Surrogate-model predictions

Formula; Space group; System; Method; Remark; Result
c-boron nitride; -; In-for-B substitution next to a C-for-B substitution (In_{B}–C_{B}); estimated HSE06; shallow levels aren't counted; E(+1/-1) - E_VBM 4.83 eV
HfO2; Pca21; B on Hf's site next to a vacancy of Hf; ML-predicted HSE06; -; pairing energy (energy cost of separating the pair) for (B_{Hf}–Vac_{Hf})× formed from B_{Hf}× + Vac_{Hf}× 1.37 eV
monoclinic zirconium(IV) oxide; -; Zn-for-Zr substitution next to a Ti-for-Zr substitution (Zn_{Zr}–Ti_{Zr}); ML-HSE06; -; pairing energy (energy cost of separating the pair) for (Ti_{Zr}–Zn_{Zr})•• formed from Ti_{Zr}• + Zn_{Zr}• 0.2 eV
alpha-gallium mononitride; -; Y-for-Ga substitution next to a C-for-N substitution (Y_{Ga}–C_{N}); estimated HSE06; shallow levels aren't counted; E(+3/0) - E_VBM 0.31 eV
alpha-quartz silicon(IV) oxide; P3_221; interstitial N next to a F-for-O substitution (N_{i}–F_{O}); estimated HSE06; shallow levels aren't counted; E(+3/+2) - E_VBM 0.09 eV
4H-carborundum; -; C vacancy defect next to Si on the C site (Vac_{C}–Si_{C}); ML-HSE06; -; pairing energy (energy cost of separating the pair) for Fermi energy at the valence band edge 0.51 eV
zincblende gallium monoarsenide; F-43m; interstitial Cl next to a B-for-Ga substitution (Cl_{i}–B_{Ga}); ML-predicted HSE06; -; pairing energy (energy cost of separating the pair) for Fermi energy at the conduction band edge 0.35 eV
ordered Hf0.5Zr0.5O2; Pc; Sr-for-Hf substitution next to an As-for-Zr substitution (Sr_{Hf}–As_{Zr}), alloy with ordered site occupancy; estimated HSE06; -; pairing energy (energy cost of separating the pair) for (As_{Zr}–Sr_{Hf})′′′′′ formed from As_{Zr}′′′ + Sr_{Hf}′′ -0.42 eV
ZnTe; F-43m; Fe migration by the vacancy mechanism, zinc-blende, on Zn's site, paired with a vacancy of Zn, charge -3; surrogate r2SCAN; -; migration barrier 1.18 eV
scandium sesquioxide (Sc2O3); Ia-3; B–vacancy pair moving on the Sc sublattice, bixbyite, -3 charge state; estimated r2SCAN; -; migration barrier 2.21 eV
beta-gallium sesquioxide; -; interstitial Li next to a Cd-for-Ga substitution (Li_{i}–Cd_{Ga}); ML-HSE06; -; pairing energy (energy cost of separating the pair) for (Cd_{Ga}–Li_{i})•• formed from Cd_{Ga}• + Li_{i}• -0.03 eV
diamond cubic elemental silicon; Fd-3m; interstitial O next to interstitial Cr (O_{i}–Cr_{i}); ML-predicted HSE06; -; pairing energy (energy cost of separating the pair) for neutral defects 0.55 eV
θ-aluminum(III) oxide; C2/m; N-for-O substitution next to a Li-for-Al substitution (N_{O}–Li_{Al}); ML-estimated HSE06; shallow levels aren't counted; donor ionization energy (+1/0) 4.67 eV
anatase TiO2; I41/amd; Ta on Ti's site next to Zn on Ti's site; estimated HSE06; -; pairing energy (energy cost of separating the pair) for neutral defects 2.66 eV
cubic zinc monoselenide; -; Sr-for-Zn substitution next to a Si-for-Zn substitution (Sr_{Zn}–Si_{Zn}); ML-predicted HSE06; -; pairing energy (energy cost of separating the pair) for Fermi energy at mid-gap 0.23 eV
wurtzite ZnO; P63mc; Lu on Zn's site next to S on O's site; ML-predicted HSE06; -; pairing energy (energy cost of separating the pair) for (Lu_{Zn}–S_{O})• formed from Lu_{Zn}• + S_{O}× -0.22 eV